ML-r²SCAN gives Al₂NdS₄ (Cccm) a mh* of 2.9 m_e.

ML-GGA-PBEsol gives ScZrC₂ (R3̄m) a K0 of 195 GPa.

ML-r²SCAN+rVV10 predicts that In(001) on InBi(001) (remark: this method failed a lab check) has a work of separation of 0.6 J/m².

ML-HSE06 + SOC gives the junction between ZnCdSe (31.25% Zn) and InAlAs (62.5% In), (001) orientation, at the in-plane lattice constant of InP (remark: this method failed a lab check) a conduction band lineup (In₀.₆₂₅Al₀.₃₇₅As measured from Zn₀.₃₁₂₅Cd₀.₆₈₇₅Se) of 0.3 eV.